Q: What does ML-r²SCAN give for the TiIr3/GaSb(110) interface?
A: The γ_int is 0.81 J m⁻².

Task: estimate the ML-r²SCAN result for the ScPd3/BeTe(001) interface.
Answer: γ_int 0.41 J m⁻²

Q: What does ML-r²SCAN give for the HfC/AlN(10-10) interface?
A: The γ_int is 2.55 J m⁻².

Q: What does ML-r²SCAN give for the NbCrN/O-terminated diamond(100) interface?
A: The γ_int is -4.97 J m⁻².